At the ML-DFT-r2SCAN level, orthorhombic B₆V₂Zr (Immm) shows a bulk modulus B0 of 272 GPa.
According to ML-DFT-r2SCAN, LaPd2Pt3 (P6/mmm) has a bulk modulus B0 of 176 GPa.